{"compound": "CoAl(110) on SrF2(110) (fluorite structure)", "method": "ML-r²SCAN+rVV10", "remark": "this method failed a lab check", "W_sep [J/m2]": 0.48}
{"compound": "cubic Sr26LuO27 (strontium lutetium oxide)", "space_group": "Fm-3m", "method": "ML-r²SCAN", "formation energy from the elements [eV/atom]": -2.96}
{"compound": "hexagonal Y10Sn3As3 (yttrium tin arsenide)", "space_group": "P-62m", "method": "ML-r²SCAN", "predicted E_g [eV]": 0.00}
{"compound": "monoclinic TlMnZrF7 (thallium manganese zirconium fluoride)", "space_group": "C2/m", "method": "ML-r²SCAN+U+rVV10", "bulk modulus B [GPa]": 55}
{"compound": "monoclinic Nd2O2S", "space_group": "C2/c", "method": "ML-HSE06", "remark": "4f levels left out", "predicted E_g [eV]": 4.04}
{"compound": "film of trigonal GaPO4(0001) on orthorhombic Ag2SO4(001)", "method": "ML-r²SCAN+rVV10", "remark": "this method failed a lab check", "W_sep [J/m2]": 1.33}
{"compound": "tetragonal NaLaTa2O7 (sodium lanthanum tantalum oxide)", "space_group": "P4_122", "system": "(110) surface plane, from the bulk band edges", "method": "ML-HSE06", "IP [eV]": 6.96}
{"compound": "orthorhombic Zr2HfSi (zirconium hafnium silicide)", "space_group": "Pmmn", "method": "ML-r²SCAN", "formation energy from the elements [eV/atom]": -0.49}
{"compound": "Zn3NiO4", "space_group": "Cm", "method": "ML-r²SCAN+U, without spin-orbit coupling, over all directions", "electron effective mass m* [m_0]": 0.271}
{"compound": "CuBeGaSe3", "space_group": "Cc", "method": "ML-r²SCAN", "effective mass (holes) [m_0]": 0.72}
{"compound": "SrZr0.5Ti0.5O3/KNbO3 heterostructure (substrate: SrZr0.5Hf0.5O3(001))", "method": "an ML model of a dielectric-dependent hybrid+SOC", "remark": "this method failed a lab check", "conduction band offset E_c(KNbO3) − E_c(SrZr0.5Ti0.5O3) [eV]": -1.35}
{"compound": "monoclinic Na2Si3O7", "space_group": "C2/c", "method": "ML-r²SCAN", "formation energy from the elements [eV/atom]": -2.79}